Predictions of a model fitted to DFT (not simulated directly).

With ML-r2SCAN+rVV10, we obtain for BiBaLiCl6 (P312) an effective mass of electrons of 1.25 m_e. Calculations on AuK5O2Se (P4/mmm) with ML-r2SCAN+rVV10 yield an effective mass of electrons of 1.05 m_e. Calculations on AuTe2O5Br (I4/mmm) with ML-r2SCAN+rVV10 yield an effective mass of electrons of 0.65 m_e. With ML-r2SCAN+rVV10, we obtain for MgAg2Sn2Cl4F4 (P21) an effective mass of electrons of 0.95 m_e. With ML-DFT (r2SCAN), we obtain for Mo2DyNaO8 (Pbcn) an effective mass of electrons of 3.4 m_e. With ML-DFT (r2SCAN), we obtain for Fe5O10Se2F3 (C2/m) an effective mass of electrons of 10.4 m_e. Calculations on GaRbFr2F6 (Fm-3m) with ML-DFT (r2SCAN) yield an effective mass of electrons of 0.42 m_e. With ML-r2SCAN+U, we obtain for MgNO5H (P-1) an effective mass of electrons of 7.6 m_e. Calculations on YPbRbCl6 (P312) with ML-r2SCAN+rVV10 yield an effective mass of electrons of 2.32 m_e. With ML-DFT (r2SCAN), we obtain for Ta2CaSrO7 (Immm) an effective mass of electrons of 0.60 m_e. With ML-DFT (r2SCAN), we obtain for PtSiTeO6 (Pmm2) an effective mass of electrons of 0.92 m_e. Calculations on Mn7OF18 (P-1) with ML-r2SCAN+U yield an effective mass of electrons of 3.6 m_e.